Surrogate-model predictions

Formula, Theory, Remark, Work of separation [J/m²]
film of Cr(110) on TiRu(100), ML-estimated r²SCAN+rVV10, -, 4.73
In(101)–SnO₂(100) interface, ML-estimated r²SCAN+rVV10, this method failed a lab check: a work of adhesion's change between two substrates, 1.01
film of Cu(100) on YCu₅(101̄0), ML-estimated r²SCAN+rVV10, -, 2.88
film of Ni₃Si(100) on Re(101̄0), ML-estimated r²SCAN+rVV10, -, 5.45
F-43m AlP(111)B on R-3m Bi2Te3(0001), ML-estimated r²SCAN+rVV10, -, 0.25
film of Nb₆C₅(111̄) on Be(101̄1), ML-estimated r²SCAN+rVV10, -, 3.2
film of WS₂(0001) on SrAgP(101̄0), ML-estimated r²SCAN+rVV10, -, 0.4
film of BaZnOS(001) on ZrSe₂(0001), ML-estimated r²SCAN+rVV10, -, 0.35
Zn(0001)–B-terminated ReB₂(0001) interface, ML-estimated r²SCAN+rVV10, "this method has passed no lab check, and failed one on pairs that react", 1.21
CuZn(110)–rutile-type GeO₂(100) interface, ML-estimated r²SCAN+rVV10, this method failed a lab check: a work of adhesion's change between two substrates, 1.19
Fm-3m TiN(100) on Pm-3m RbCaF3(100), ML-estimated r²SCAN+rVV10, this method failed a lab check: work of separation, 1.33
film of SrMg(100) on ZrCoBi(110), ML-estimated r²SCAN+rVV10, this method failed a lab check: work of separation, 1.99
film of YMg(110) on Pt₂Si(100), ML-estimated r²SCAN+rVV10, -, 3.27
film of ZrB₂(0001) on InSe(0001) (P6₃/mmc), ML-estimated r²SCAN+rVV10, this method failed a lab check: work of separation, 1.99
K(110) on TiB(101) (FeB structure), ML-estimated r²SCAN+rVV10, "this method has passed no lab check, and failed one on pairs that react", 1.15
film of TbMg(100) on ZrPtGe(001), ML-estimated r²SCAN+rVV10, -, 3.24
film of Ti₃AlC(100) on ScN(100), ML-estimated r²SCAN+rVV10, this method failed a lab check: work of separation, 2.17
Ca(001) on NaTaO3(001) (orthorhombic perovskite structure), ML-estimated r²SCAN+rVV10, this method failed a lab check: a work of adhesion's change between two substrates, 1.43
Fd-3m Ti2C(100) on Pm-3m VRh3(100), ML-estimated r²SCAN+rVV10, -, 4.42
film of Rb₂S(110) on SbI₃(011̄2), ML-estimated r²SCAN+rVV10, -, 0.63
Fe(110)–LaPO₄(010) interface, ML-estimated r²SCAN+rVV10, this method failed a lab check: a work of adhesion's change between two substrates, 0.78
Os(0001) on MoB(110) (α-MoB structure), ML-estimated r²SCAN+rVV10, "this method has passed no lab check, and failed one on pairs that react", 4.72
film of CuRhO₂(101̄4) on cubic ZnS(110), ML-estimated r²SCAN+rVV10, -, 1.05
P4/mbm Nb3B2(110) on Fddd TiGe2(010), ML-estimated r²SCAN+rVV10, -, 3.38